Crystal	Space group	System	Method	Remark	Result
KBaNdGe3O9	Cc	-	ML-r2SCAN meta-GGA	-	m<sub>e</sub>* 0.5 m_0
Pt5Ga3 on AlN(10-10)	-	-	ML-r²SCAN with HSE06 band edges	this method failed a lab check	barrier height Φ<sub>Bn</sub> 3.0 eV
FIn<sub>2</sub>MgNSe<sub>2</sub>	P-1, no. 2	(201)-oriented surface	ML-r2SCAN meta-GGA	-	E<sub>surf</sub> 0.5 J/m^2
In<sub>x</sub>Al<sub>1−x</sub>N (x = 0.3125)/AlN heterostructure grown on Al<sub>0.1875</sub>Ga<sub>0.8125</sub>N(10−10)	-	-	ML-HSE06 with spin–orbit coupling	this method failed a lab check	valence-band edge of In<sub>0.3125</sub>Al<sub>0.6875</sub>N above that of AlN 0.6 eV
CaHfO<sub>6</sub>Te	Pna2<sub>1</sub>, no. 33	-	ML-r2SCAN meta-GGA	-	incompressibility 144 GPa
H<sub>3</sub>K<sub>2</sub>NaO<sub>9</sub>	P4mm, no. 99	(001)-oriented surface	ML-r²SCAN+rVV10	-	E<sub>surf</sub> 0.3 J/m^2
largely disordered PtY on amorphous Al2O3	-	-	ML-r2SCAN meta-GGA	a learned potential made the glass; this method failed a lab check	eWF 3.4 eV
PPdSr	P-6m2, no. 187	(20-21)-oriented surface	ML-r2SCAN meta-GGA	-	E<sub>ads</sub> of H<sub>2</sub>O (r2SCAN) -0.8 eV
BaN<sub>2</sub>Zn<sub>2</sub>	P-3m1, no. 164	-	ML-r²SCAN, without spin-orbit coupling, over all directions	-	m<sub>e</sub>* 0.20 m_0
Be<sub>2</sub>GaIn<sub>3</sub>O<sub>8</sub>	P-1, no. 2	(010)-oriented surface	ML-DFT (PBEsol)	-	E<sub>vac</sub> − E<sub>VBM</sub> 6.2 eV
GaSb/In<sub>x</sub>Al<sub>1−x</sub>As (x = 0.8125) heterostructure grown on In<sub>0.75</sub>Al<sub>0.25</sub>As(001)	-	-	ML-HSE06 with spin–orbit coupling	this method failed a lab check	valence-band edge of GaSb above that of In<sub>0.8125</sub>Al<sub>0.1875</sub>As 0.8 eV
Zn7Ta3	C2/m	-	ML-r2SCAN meta-GGA	-	shear elastic modulus 60 GPa